These calculated values have been blurred a little, so none is exact

| compound | space group | system | method | remark | result |
|---|---|---|---|---|---|
| wurtzite ZnO | P63mc | In_Zn-V_O complex | approximate HSE06 | - | binding energy (positive if they attract) (Fermi level at the valence band's top) -1.26 eV |
| Si-I | - | single F interstitial immediately neighbouring a vacancy left by a missing Si atom | approximate HSE06 | - | association energy for v_Si(0) + F_i(+1) → v_Si–F_i(+1) 2.1 eV |
| monoclinic Ga2O3 | - | nearest-neighbor pair of interstitial hydrogen and chlorine on the oxygen site | approximate HSE06 | - | neutral binding energy 0.08 eV |
| 4H-SiC | - | N atom at an interstitial site paired with interstitial O | approximate HSE06 | N_i–O_i can rearrange into a lower defect; N_i can rearrange into a lower defect | pair binding energy at total charge +2 2.09 eV |
| bixbyite In2O3 | Ia-3 | H interstitial adjacent to one W atom in place of a host In atom | approximate HSE06 | - | complex binding energy for total charge +3 -0.65 eV |
| alpha-quartz SiO2 | P3221 | nearest-neighbor pair of hafnium replacing a silicon atom and a C_O substitution | approximate HSE06 | C_O–Hf_Si(+1) may not be converged; the host may rearrange around C_O–Hf_Si(+1) | pair binding energy at total charge +1 1.18 eV |
| wurtzite BeO | P63mc | B_Be-B_Be complex | approximate HSE06 | the host may rearrange around B_Be–B_Be(-4); B_Be–B_Be(-4) may not be converged | pair binding energy at total charge -4 2.82 eV |
| bulk 2H-MoS2 | - | C substituting for S in the first coordination shell of the Cl-on-S substitution | approximate HSE06 | - | binding energy with the Fermi level at the valence band's top -0.1 eV |
| InGaZnO4 | P2/m | one Hf atom in place of a host In atom as a nearest neighbour of an interstitial O atom, an ordered alloy | approximate HSE06 | - | binding energy with pair and constituents neutral 0.64 eV |
| monoclinic ZrO2 | - | Ca on Zr's site next to Ta on Zr's site | approximate HSE06 | the host may rearrange around Ca_Zr(0) | binding energy of the neutral pair 3.61 eV |
| C-type Y2O3 | - | Al on the Y sublattice paired with Al occupying one Y site at nearest-neighbour distance | approximate HSE06 | - | binding energy for Al_Y(0) + Al_Y(0) → Al_Y–Al_Y(0) 0.4 eV |
| HfZrO4 | Pc | Sc substituting for Hf next to an extra, interstitial H atom, an ordered alloy | approximate HSE06 | - | neutral complex dissociation energy 4.87 eV |
| monoclinic HfO2 | P21/c | Al on Hf's site next to Ti on Hf's site | approximate HSE06 | - | binding energy for all-neutral constituents -0.13 eV |
| wurtzite GaN | - | single Si atom replacing Ga directly beside the B_Ga substitutional defect | approximate HSE06 | - | binding energy (positive if they attract) (Fermi level at the conduction band's bottom) 0.04 eV |
| diamond | - | B_C-N_C complex | approximate HSE06 | - | complex binding energy with E_F at the valence band's top 2.23 eV |
| zinc-blende CdTe | - | arsenic replacing a tellurium atom next to a Ga_Cd substitution | approximate HSE06 | - | binding energy of the complex formed via As_Te(-1) + Ga_Cd(+1) → As_Te–Ga_Cd(0) 0.46 eV |
| alpha-Al2O3 | R-3c | nearest-neighbor pair of an O_i interstitial and Si on the Al site | approximate HSE06 | - | binding energy (positive if they attract) (Si_Al(+1) + O_i(+1) → Si_Al–O_i(+2)) 0.1 eV |
| cubic GaAs | - | C_As-H_i complex | approximate HSE06 | - | fixed-charge binding energy for C_As(-1) + H_i(+1) → C_As–H_i(0) 1.02 eV |
| beta-Si3N4 | - | substitutional B on the Si site immediately neighbouring Ge on the Si sublattice | approximate HSE06 | some electrons of B_Si–Ge_Si(-3) may be the host's own | energy lowering upon pairing, B_Si(-1) + Ge_Si(-2) → B_Si–Ge_Si(-3) -0.85 eV |
| 2H-WS2 | P63/mmc | vacancy left by a missing S atom with the O_S substitutional defect as its nearest neighbour | approximate HSE06 | - | association energy for O_S(0) + v_S(0) → O_S–v_S(0) 0.33 eV |
| Si2N2O | Cmc21 | first-neighbour pair formed by B occupying one Si site and a single O atom replacing N | approximate HSE06 | - | fixed-charge binding energy (q = 0) 1.91 eV |
| anatase (TiO2) | - | Al at a site normally held by Ti with the F-on-O substitution as its nearest neighbour | approximate HSE06 | - | binding energy of the neutral pair 3.11 eV |
| rutile GeO2 | P42/mnm | one Al atom in place of a host Ge atom immediately neighbouring substitutional As on the Ge site | approximate HSE06 | - | E_B (neutral) 4.19 eV |
| wurtzite AlN | P63mc | first-neighbour pair formed by Ca on the Al sublattice and one Hf atom in place of a host Al atom | approximate HSE06 | - | association energy for Ca_Al(0) + Hf_Al(+1) → Ca_Al–Hf_Al(+1) 0.18 eV |